Machine-learning estimates, not calculations

c-elemental silicon, Mn_i-P_Si complex / estimated HSE06 / pairing energy ((P_Si–Mn_i)[+] formed from P_Si[+] + Mn_i[0], positive if bound): 0.11 eV
ZB gallium monoarsenide, Y_Ga-Li_Ga complex / estimated HSE06 / pairing energy (Fermi energy at mid-gap, positive if bound): 0.06 eV
4H-SiC (space group P63mc), H on Si's site next to Pt on C's site / ML-estimated HSE06 (remark: shallow levels aren't counted) / charge-state transition level (3+/+) under the CBM: 2.7 eV
cubic zinc monosulfide, Be_i-Sn_Zn complex / ML-HSE06 / pairing energy ((Sn_Zn–Be_i)[4+] formed from Sn_Zn[2+] + Be_i[2+], positive if bound): -1.72 eV
w-aluminium nitride, Ti_Al-P_Al complex / ML-HSE06 / pairing energy ((P_Al–Ti_Al)[0] formed from P_Al[0] + Ti_Al[0], positive if bound): 0.8 eV
hafnium zirconate (space group Pc, No. 7), C_i-N_O complex, ordered alloy structure / surrogate HSE06 / pairing energy ((N_O–C_i)[+] formed from N_O[−] + C_i[2+], positive if bound): 1.8 eV
bixbyite diindium trioxide, Zr_In-Fe_In complex / ML-estimated HSE06 / pairing energy (Fermi level at the host's own trapped hole's level, positive if bound): -0.18 eV
zinc blende ZnSe, interstitial chromium (Cr_i) diffusion, charge state +3 / estimated r²SCAN / migration barrier: 1.12 eV
zinc blende indium monophosphide, Zn_In-Na_In complex / surrogate HSE06 / pairing energy (neutral defects, positive if bound): 0.51 eV
2H-moly disulfide, Sn_Mo-C_S complex / estimated HSE06 / pairing energy ((C_S–Sn_Mo)[−] formed from C_S[0] + Sn_Mo[−], positive if bound): 0.61 eV
corundum (aluminum(III) oxide), C_i-Ti_Al complex / ML-predicted HSE06 / pairing energy ((Ti_Al–C_i)[2+] formed from Ti_Al[+] + C_i[+], positive if bound): -0.07 eV
Y3Al5O12 (space group Ia-3d), Sc migration by the interstitial mechanism, garnet, charge +3 / ML-HSE06 / migration barrier: 1.07 eV
monoclinic zirconium(IV) oxide, Ta_Zr-Sr_Zr complex / ML-HSE06 / pairing energy ((Sr_Zr–Ta_Zr)[2+] formed from Sr_Zr[0] + Ta_Zr[+] + h⁺, positive if bound): 0.38 eV
fluorite ceric oxide, Zn_Ce-As_O complex / ML-estimated HSE06 / pairing energy ((As_O–Zn_Ce)[−] formed from As_O[+] + Zn_Ce[2−], positive if bound): 1.94 eV
monoclinic hafnium(IV) oxide, Mn_i-N_O complex / estimated HSE06 / pairing energy ((N_O–Mn_i)[6+] formed from N_O[2+] + Mn_i[4+], positive if bound): -0.8 eV
C-type scandium sesquioxide, Cl_i-N_O complex / surrogate HSE06 / pairing energy ((N_O–Cl_i)[3+] formed from N_O[2+] + Cl_i[+], positive if bound): 0.52 eV
monoclinic gallium sesquioxide, vanadium interstitial next to a hafnium-for-gallium substitution / ML-estimated HSE06 / pairing energy ((Hf_Ga–vanadium_i)[3+] formed from Hf_Ga[+] + vanadium_i[2+], positive if bound): -0.84 eV
zinc-blende SiGe (space group F-43m), interstitial Co next to interstitial H, an ordered alloy / ML-estimated HSE06 / pairing energy (Fermi energy at the valence band edge, positive if bound): -0.09 eV
zircon (ZrSiO4), H_i-Mg_Zr complex / ML-HSE06 (remark: shallow levels aren't counted) / charge-state transition level (−/3−) referenced to the VBM: 5.76 eV
2H-WSe2 (space group P63/mmc), F on Se's site next to interstitial C / surrogate HSE06 / pairing energy ((F_Se–C_i)[0] formed from F_Se[0] + C_i[0], positive if bound): 1.59 eV
low quartz (silicon(IV) oxide), Vac_Si-C_O complex / ML-HSE06 / pairing energy ((C_O–Vac_Si)[−] formed from C_O[0] + Vac_Si[−], positive if bound): 6.52 eV
zinc telluride (space group F-43m, No. 216), F_i-Al_Zn complex / estimated HSE06 / pairing energy (Fermi energy at the conduction band edge, positive if bound): 0.58 eV
3C-gallium monophosphide, H_i-La_Ga complex / surrogate HSE06 / pairing energy ((La_Ga–H_i)[+] formed from La_Ga[0] + H_i[+], positive if bound): 0.46 eV
C (space group Fd-3m), vacancy of C next to interstitial Fe / ML-HSE06 / pairing energy ((Vac_C–Fe_i)[2−] formed from Vac_C[2−] + Fe_i[0], positive if bound): 7.31 eV